Estimates, from a fitted model

# ML-estimated bandgap [eV]; ML-estimated compression modulus [GPa]
Co0.25Ca0.75GeN2 2.5 132
N1.9O0.1 6.4 3.94
FeH3S0.3Cl3O0.7 3.3 19.0
K3Nb9(TeO8)4 3.4 73
RuSe1.365S0.585 1.0 161
Sr10Se2N6O23 3.4 54
K0.9Li0.1TlO 1.8 22.8
Si0.0078Ge0.0182N0.966In0.008 5.0 5.7
CdSmAsSe 1.3 59
P-1 Ba2LaGaS5 3.2 47.9
Lu3Zn3CrRu3O15 1.0 171
Ba3As3ClO10 4.9 61
Dy3.95Zr0.05Te3S4 1.3 55
SrPdCl4 2.2 30.0
Sm2MnCo0.01Ni0.99O6 1.5 176
CeAlS2O 2.0 95
Re3S7I7 1.3 18.3
Cs4CuSb2Br12 1.2 14.7
K0.9Rb0.1I 5.8 12.1
Sc2MnS3.68Te0.32 2.1 78
Rb3Nd0.6Er0.4I6 3.6 11.1
Li0.95Zn0.05Ge1.93Cr0.07N3 3.2 139
P-1 LiCs2PS4 3.5 17.4
Pnma RbGaF4 8.3 41.9